Estimates, from a fitted model

Columns: ML-estimated lattice part of the thermal conductivity [W/(m K)]; ML-estimated bulk modulus [GPa]
Y3Sn4Pt7 (C2/m), 2.1 140
AuP2, 2.5 94
KGa2Se2, 2.0 26.7
Nb0.9Ti0.1FeSb, 10 154
Cu0.66Ag0.34InTe2, 2.1 39.3
Ba0.0405Ta0.7695CoSb, 2.7 142
Co2VPb, 6.5 164
Pr0.873Sr0.027Fe4Sb12, 1.3 90